Machine-learning estimates, not calculations

Task: estimate the ML-predicted r2SCAN+rVV10 result for CuPd(110) on Ta-ended TaN(10−11) (tungsten carbide structure) (remark: this method has passed no lab check, and failed one on pairs that react).
Answer: work of separation 4.22 J/m²

Task: estimate the ML-predicted r2SCAN+rVV10 result for TaGe₂(101̄1)/Ta₂C(101̄0).
Answer: work of separation 4.51 J/m²

Q: What does ML-predicted r2SCAN+rVV10 give for Bi₂Ru₂O₇(100)/LiPb(112̄0)?
A: The work of separation is 2.13 J/m².

Task: estimate the ML-predicted r2SCAN+rVV10 result for R-3m Ba3Nb2O8(01-12) on I-42d CuGaS2(101).
Answer: work of separation 0.9 J/m²

Task: estimate the ML-predicted r2SCAN+rVV10 result for P63/mmc Ti2GaN(0001) on P63/mcm Mn5Ge3(10-10).
Answer: work of separation 4 J/m²

Task: estimate the ML-predicted r2SCAN+rVV10 result for Ir₄Si₅(001)/SrS(100) (remark: this method failed a lab check: work of separation).
Answer: work of separation 0.9 J/m²

Q: What does ML-predicted r2SCAN+rVV10 give for Y₂C₃(100)/MnPt(001)?
A: The work of separation is 2.67 J/m².

Q: What does ML-predicted r2SCAN+rVV10 give for the Mg(0001)–N-terminated TaN(0001) (tungsten carbide type) interface (remark: this method has passed no lab check, and failed one on pairs that react)?
A: The work of separation is 4.37 J/m².

Task: estimate the ML-predicted r2SCAN+rVV10 result for Zr₂Si(101)/MgSe(100) (remark: this method failed a lab check: work of separation).
Answer: work of separation 1.22 J/m²

Task: estimate the ML-predicted r2SCAN+rVV10 result for MgAg(110)/PbO(100) (remark: this method failed a lab check: work of separation).
Answer: work of separation 0.47 J/m²

Task: estimate the ML-predicted r2SCAN+rVV10 result for Im-3m Mo(110) on Pm-3m FeNi3(110).
Answer: work of separation 5.32 J/m²

Q: What does ML-predicted r2SCAN+rVV10 give for P63/mmc MnTe(0001) on P-3m1 Mg3Sb2(0001)?
A: The work of separation is 0.52 J/m².